Approximate values from a learned model for materials that may not exist.

- orthorhombic Ni6SbSc [Pmm2]: ML-r2SCAN meta-GGA resistivity–mean free path product along the worst axis 20.1 ×10⁻¹⁶ Ω m²
- Ba2Na2Sb2P [I4/mmm]: ML-r²SCAN+rVV10 resistivity–mean free path product along the worst axis 255 ×10⁻¹⁶ Ω m²
- monoclinic Cu5GePrPt8RhSn [Cm]: ML-r2SCAN meta-GGA resistivity–mean free path product along the worst axis 25.1 ×10⁻¹⁶ Ω m²
- tetragonal HfMg2Sc3 [P4/mmm]: ML-r2SCAN meta-GGA resistivity–mean free path product along the worst axis 43.6 ×10⁻¹⁶ Ω m²
- BaHf6TiAl10Ga4 [P63/mmc]: ML-r2SCAN meta-GGA resistivity–mean free path product along the worst axis 37.2 ×10⁻¹⁶ Ω m²
- orthorhombic Cu4Hf3Sb6U3 [Cmm2]: ML-r2SCAN meta-GGA resistivity–mean free path product along the worst axis 106 ×10⁻¹⁶ Ω m²
- Y3Zn4Si2 [C2/m]: ML-r2SCAN meta-GGA resistivity–mean free path product along the worst axis 29.6 ×10⁻¹⁶ Ω m²
- rhombohedral AsBi3 [R3m]: ML-r²SCAN+rVV10 resistivity–mean free path product along the worst axis 143 ×10⁻¹⁶ Ω m²
- orthorhombic IrLa2Pd2Sb [Pmmm]: ML-r2SCAN meta-GGA resistivity–mean free path product along the worst axis 63 ×10⁻¹⁶ Ω m²
- orthorhombic Cu4PdZn [Pmmm]: ML-r2SCAN meta-GGA resistivity–mean free path product along the worst axis 10.8 ×10⁻¹⁶ Ω m²
- tetragonal Al2Pt2Sr [I4/mmm]: ML-r2SCAN meta-GGA resistivity–mean free path product along the worst axis 21.0 ×10⁻¹⁶ Ω m²
- orthorhombic C4Hf5Ta [Cmcm]: ML-r2SCAN meta-GGA resistivity–mean free path product along the worst axis 30.9 ×10⁻¹⁶ Ω m²